Rough figures, taken from calculations and perturbed at random

approximate HSE06 gives B substituting for Al in wurtzite AlN a transition level for +1/0 relative to the VBM of 0.38 eV.
approximate HSE06 gives Ca on the Al site paired with an O vacancy in α-Al2O3 (space group R-3c) a +1/0 level, VBM-referenced of 3.86 eV.
approximate HSE06 predicts that a missing Ge atom in rutile GeO2 (space group P42/mnm) (remark: v_Ge(-4) may not be converged; v_Ge can rearrange into a lower defect) has a transition level below conduction band (-3/-4) of 1.58 eV.
approximate HSE06 predicts that one Y atom in place of a host Zr atom immediately neighbouring Ta occupying one Hf site in HfZrO4 (space group Pc) (an ordered alloy) (remark: some electrons of Ta_Hf–Y_Zr(-5) may be the host's own; Ta_Hf–Y_Zr(-5) may not be converged; some electrons of Ta_Hf(-4) may be the host's own) has a reaction energy gain for Ta_Hf(-4) + Y_Zr(-1) → Ta_Hf–Y_Zr(-5) of -0.41 eV.
approximate r2SCAN predicts that Zn atom at an interstitial site in charge state 0 in fluorite CaF2 has a kinetic barrier to long-range diffusion (in all three dimensions) of 1.14 eV.
approximate HSE06 predicts that the H_i defect paired with Cl occupying one O site at nearest-neighbour distance in monoclinic ZrO2 (remark: the host may rearrange around Cl_O(+3)) has a binding energy (positive if they attract) (Fermi level at the host's own trapped hole's level) of -0.45 eV.
approximate HSE06 predicts that Sn on the Ga sublattice as a nearest neighbour of W occupying one In site in InGaZnO4 (space group P2/m) (an ordered alloy) (remark: Sn_Ga–W_In(+2) can rearrange into a lower defect) has a binding energy associated with Sn_Ga(+1) + W_In(+1) → Sn_Ga–W_In(+2) of -0.18 eV.
approximate HSE06 predicts that a nearest-neighbor pair of P in place of one N atom and C substituting for Ga in wurtzite GaN (space group P63mc) (remark: C_Ga–P_N(+5) may not be converged; C_Ga–P_N(+1) can rearrange into a lower defect; C_Ga–P_N can rearrange into a lower defect) has a ε(+5/+1) above the valence band maximum of 0.19 eV.
approximate HSE06 gives N on the O site next to Si at a Sc site in C-type Sc2O3 a binding energy with pair and constituents neutral of 4.08 eV.
approximate HSE06 gives Cl on the Se sublattice directly beside the H interstitial in bulk 2H-WSe2 a transition level above valence band (+2/+1) of 0.86 eV.
approximate HSE06 gives the B_Si-Zn_Si complex in diamond cubic Si (space group Fd-3m) (remark: at or just beyond a band edge in HSE06) a +1/0 thermodynamic level (from VBM) of -0.49 eV.
approximate r2SCAN predicts that mobile interstitial He [0] in SiC (4H) has a migration barrier (within the (0 0 1) plane) of 1.81 eV.
approximate r2SCAN gives Mg on the Co site paired with a Co vacancy in hcp Co a migration energy (in all three dimensions) of 0.99 eV.
approximate r2SCAN predicts that Al_Zn with a neighbouring V_Zn carrying total charge -1 in ZnSe (space group F-43m) (zinc-blende) has a long-range migration barrier (in all three dimensions) of 1.06 eV.
approximate HSE06 gives N at a site normally held by O as a nearest neighbour of one Ti atom in place of a host Mg atom in MgO (space group Fm-3m) a ε(0/-1) − E_V of 6.61 eV.
approximate r2SCAN predicts that vacancy-mediated Cl_O (V_O partner) with charge +1 in Y2O3 (space group Ia-3) (bixbyite) (remark: At the highest saddle the closed shell isn't the lowest electronic state; If the spin changes on the way, to 2 unpaired electrons, the barrier in r2SCAN could be as low as 2.29 eV) has a diffusion barrier (in all three dimensions) of 1.97 eV.
approximate HSE06 gives the N-on-O substitution and an empty O lattice site on neighbouring sites in monoclinic HfO2 (space group P21/c) (remark: the host may rearrange around N_O–v_O(+5); the host may rearrange around N_O(+3)) a complex binding energy, N_O(+3) + v_O(+2) → N_O–v_O(+5) of -0.59 eV.
approximate HSE06 gives S on Ge's site next to Sn on Ge's site in germanium a pair binding energy for a Fermi level at the conduction band's bottom of 0.14 eV.
approximate HSE06 gives copper on the zinc site next to a lithium atom at an interstitial site in wurtzite ZnO a ε(+1/0) − E_V of 2.2 eV.
approximate HSE06 predicts that Hf vacancy in HfSiO4 (space group I41/amd) (remark: the host may rearrange around v_Hf(+1)) has a +1/0 level relative to the VBM of 1.08 eV.
approximate HSE06 gives a complex of Re occupying one Mo site and the S monovacancy at nearest-neighbour separation in 2H-MoS2 (space group P63/mmc) (remark: the donor level of Re_Mo is probably too deep) a binding energy for E_F pinned at the conduction band's bottom of 0.43 eV.
approximate HSE06 predicts that substitutional C on the Si site directly beside a single Ti atom replacing Si in beta-Si3N4 has a transition level above valence band (0/-1) of 3.9 eV.
approximate HSE06 gives one B atom in place of a host Be atom and the B-on-Be substitution on neighbouring sites in wurtzite BeO (remark: B_Be–B_Be(-6) has rearranged away from the named sites; some electrons of B_Be–B_Be(-6) may be the host's own; B_Be–B_Be(-6) may not be converged) an energy lowering upon pairing, B_Be(-3) + B_Be(-3) → B_Be–B_Be(-6) of 1.71 eV.
approximate HSE06 gives P on Si's site next to interstitial H in Si2N2O (space group Cmc21) a (0/-2) level measured from the valence band maximum of 5.44 eV.